Estimated by a model fitted to DFT

Formula	Case	Functional	Remark	Result
4H-SiC	barium dopant on a silicon site adjacent to a gold dopant on a silicon site	ML-estimated HSE06	shallow levels aren't counted	trap depth E_c − E_t (0/-) 2.13 eV
m-HfO₂	oxygen interstitial adjacent to a hafnium vacancy	ML-estimated HSE06	-	binding energy of the complex (positive = bound) for V(Hf)[4-] + Oᵢ[2-] -> (V(Hf)–Oᵢ)[6-] -0.61 eV
wurtzite GaN	interstitial iron adjacent to a chlorine dopant on a nitrogen site	estimated HSE06	-	binding energy of the complex (positive = bound) for neutral pair from neutral constituents 0.3 eV
beta-Ga₂O₃	gallium interstitial adjacent to a germanium dopant on a gallium site	surrogate HSE06	-	binding energy of the complex (positive = bound) for Ge(Ga)[+] + Gaᵢ[+] + 2 e⁻ -> (Ge(Ga)–Gaᵢ)[0] 0.22 eV